Properties predicted by machine learning for known or invented materials (not first-principles results):

crystal  case  theory  remark  result
P63mc GaN(10-10) on Pnma BaCeO3(010)  -  ML-r²SCAN+rVV10  this method failed a lab check  ideal work of separation (W_sep) 1.79 J m-2
Re (0001) deposited on PbSe (100)  -  ML-r²SCAN+rVV10 with HSE06 band edges  this method failed a lab check  n-type SBH -0.30 eV
ScAu/diamond (001) Schottky junction  -  ML-r²SCAN with HSE06 band edges  this method failed a lab check  n-type SBH 4.31 eV
monoclinic WZnO4  Al_Zn  ML-r²SCAN with HSE06 band edges  further charges may be stable  (+/0) defect level above the top of the valence band 3.96 eV